| Formula | Method | Remark | Density ρ [g/cm³] |
|---|---|---|---|
| amorphous Fe56B17Ni22Sn5 | ML-r²SCAN | a learned potential made the glass | 7.8 |